Estimated by a model fitted to DFT

ML-estimated HSE06 gives a La_Si-Fᵢ pair in hafnon (HfSiO₄) a binding energy (positive if they attract) (La_Si(+1) + F_i(0) → La_Si–F_i(+1)) of 1.58 eV. ML-HSE06 gives a C_O-Liᵢ pair in monoclinic ZrO₂ a binding energy (positive if they attract) (between neutral defects) of 2.6 eV. surrogate HSE06 predicts that a N_S-Beᵢ pair in tungstenite (WS₂) (P6₃/mmc) has a binding energy (positive if they attract) (N_S(-1) + Be_i(+2) → N_S–Be_i(+1)) of 2.4 eV. ML-predicted HSE06 gives a Liᵢ-Niᵢ pair in bixbyite In₂O₃ a binding energy (positive if they attract) (Li_i(+1) + Ni_i(+1) → Li_i–Ni_i(+2)) of -0.29 eV.